A fitted model's guesses for materials that may not exist (not simulated directly).

We ran ML-PBEsol+U on CsCoF<sub>3</sub> in No. 12 (remark: without LO-TO splitting) and found that its highest-frequency Γ mode without LO–TO splitting is 443 1/cm.
When zinc orthosilicate (Zn<sub>2</sub>SiO<sub>4</sub>) in No. 91 is calculated with ML-B3LYP (remark: without LO-TO splitting), the highest-frequency Γ mode without LO–TO splitting is 820 1/cm.
We ran ML-DFT (r2SCAN) on CuAuIn in No. 62 (remark: without LO-TO splitting) and found that its highest-frequency Γ mode without LO–TO splitting is 181 1/cm.
We ran ML-DFT (r2SCAN) on NaAlO2 in Pbca (remark: without LO-TO splitting) and found that its highest-frequency Γ mode without LO–TO splitting is 931 1/cm.
We ran ML-r²SCAN+U on Fe<sub>2</sub>ZrO<sub>5</sub> in No. 63 (remark: without LO-TO splitting) and found that its highest-frequency Γ mode without LO–TO splitting is 750 1/cm.
We ran ML-DFT (r2SCAN) on Sr<sub>3</sub>Ca<sub>2</sub> in No. 166 (remark: without LO-TO splitting) and found that its highest-frequency Γ mode without LO–TO splitting is 147 1/cm.
When ZnScPS in No. 160 is calculated with ML-DFT (r2SCAN) (remark: without LO-TO splitting), the highest-frequency Γ mode without LO–TO splitting is 371 1/cm.
We ran ML-r²SCAN+rVV10 on YAlSe<sub>3</sub> in No. 6 (remark: without LO-TO splitting) and found that its highest-frequency Γ mode without LO–TO splitting is 423 1/cm.
We ran ML-r²SCAN+U on K<sub>7</sub>LiPu<sub>12</sub>Tl<sub>4</sub>O<sub>48</sub> in No. 14 (remark: without LO-TO splitting) and found that its highest-frequency Γ mode without LO–TO splitting is 865 1/cm.
We ran ML-r²SCAN+U on BiMnSe<sub>3</sub> in No. 62 (remark: without LO-TO splitting) and found that its highest-frequency Γ mode without LO–TO splitting is 236 1/cm.
When iron disilicide (FeSi<sub>2</sub>) in No. 180 is calculated with ML-DFT (r2SCAN) (remark: without LO-TO splitting), the highest-frequency Γ mode without LO–TO splitting is 478 1/cm.
We ran ML-DFT (r2SCAN) on calcium molybdenum oxide (CaMoO<sub>4</sub>) in No. 141 (remark: without LO-TO splitting) and found that its highest-frequency Γ mode without LO–TO splitting is 951 1/cm.
When Sn2ThO6 in P-31m is calculated with ML-DFT (r2SCAN) (remark: without LO-TO splitting), the highest-frequency Γ mode without LO–TO splitting is 676 1/cm.
When Y<sub>8</sub>Sc<sub>7</sub>CrO<sub>24</sub> in No. 2 is calculated with ML-DFT (r2SCAN) (remark: without LO-TO splitting), the highest-frequency Γ mode without LO–TO splitting is 672 1/cm.
When Cs<sub>3</sub>Li<sub>2</sub>AgSe<sub>3</sub> in No. 41 is calculated with ML-r²SCAN+rVV10 (remark: without LO-TO splitting), the highest-frequency Γ mode without LO–TO splitting is 366 1/cm.
We ran ML-DFT (r2SCAN) on NaTaS2 in P63/mmc (remark: without LO-TO splitting) and found that its highest-frequency Γ mode without LO–TO splitting is 408 1/cm.
We ran ML-r²SCAN+rVV10 on Si<sub>2</sub>TiS<sub>6</sub> in No. 12 (remark: without LO-TO splitting) and found that its highest-frequency Γ mode without LO–TO splitting is 561 1/cm.
When SrCoSeO<sub>6</sub> in No. 163 is calculated with ML-r²SCAN+U (remark: without LO-TO splitting), the highest-frequency Γ mode without LO–TO splitting is 729 1/cm.
We ran ML-hybrid DFT (HSE06) on Li<sub>3</sub>LaTi<sub>2</sub>Sb<sub>2</sub>O<sub>12</sub> in No. 201 (remark: without LO-TO splitting) and found that its highest-frequency Γ mode without LO–TO splitting is 815 1/cm.
When In<sub>3</sub>SeF<sub>7</sub> in No. 156 is calculated with ML-r²SCAN+rVV10 (remark: without LO-TO splitting), the highest-frequency Γ mode without LO–TO splitting is 517 1/cm.
When Er<sub>2</sub>W<sub>3</sub>O<sub>12</sub> in No. 230 is calculated with ML-PBE0 (remark: without LO-TO splitting), the highest-frequency Γ mode without LO–TO splitting is 1049 1/cm.
When TaNbS<sub>2</sub> in No. 194 is calculated with ML-DFT (r2SCAN) (remark: without LO-TO splitting), the highest-frequency Γ mode without LO–TO splitting is 414 1/cm.
When LaGaZr<sub>2</sub> in No. 164 is calculated with ML-DFT (r2SCAN) (remark: without LO-TO splitting), the highest-frequency Γ mode without LO–TO splitting is 186 1/cm.
We ran ML-r²SCAN+rVV10 on FeSbTe<sub>3</sub> in No. 160 (remark: without LO-TO splitting) and found that its highest-frequency Γ mode without LO–TO splitting is 208 1/cm.
When Sr5Ta4O15 in P-3c1 is calculated with ML-r²SCANh (remark: without LO-TO splitting), the highest-frequency Γ mode without LO–TO splitting is 894 1/cm.
We ran ML-r²SCAN+U on Rb2KUBr6 in C2/m (remark: without LO-TO splitting) and found that its highest-frequency Γ mode without LO–TO splitting is 167 1/cm.
When SrTiN<sub>2</sub> in No. 62 is calculated with ML-DFT (r2SCAN) (remark: without LO-TO splitting), the highest-frequency Γ mode without LO–TO splitting is 838 1/cm.
When Ca<sub>8</sub>MgNi<sub>3</sub>Ir<sub>14</sub>O<sub>47</sub> in No. 64 is calculated with ML-DFT (r2SCAN) (remark: without LO-TO splitting), the highest-frequency Γ mode without LO–TO splitting is 748 1/cm.
When YNb<sub>2</sub>O<sub>6</sub> in No. 136 is calculated with ML-PBEsol+U (remark: without LO-TO splitting), the highest-frequency Γ mode without LO–TO splitting is 777 1/cm.
When Cu<sub>2</sub>MgMnTe<sub>4</sub> in No. 190 is calculated with ML-r²SCAN+rVV10 (remark: without LO-TO splitting), the highest-frequency Γ mode without LO–TO splitting is 247 1/cm.
When Sr2CdTeO6 in P21/c is calculated with ML-DFT (r2SCAN) (remark: without LO-TO splitting), the highest-frequency Γ mode without LO–TO splitting is 721 1/cm.
When RbLuSrF<sub>6</sub> in No. 11 is calculated with ML-hybrid DFT (HSE06) (remark: without LO-TO splitting), the highest-frequency Γ mode without LO–TO splitting is 447 1/cm.